Surrogate-model predictions

Calculations on Ga on Si's site next to S on Si's site in zinc-blende SiGe in F-43m (an ordered alloy) with ML-estimated HSE yield an Eb (> 0 is attractive) for (Ga_Si-S_Si)⁺¹ from Ga_Si⁻¹ + S_Si⁺² of 0.63 eV.
With surrogate HSE, we obtain for a pair made of niobium substituting for copper and a nickel interstitial defect in Cu2O (red copper oxide) in Pn-3m (remark: shallow levels aren't counted) a trap level Et − Ev (+2/+1) of 0.92 eV.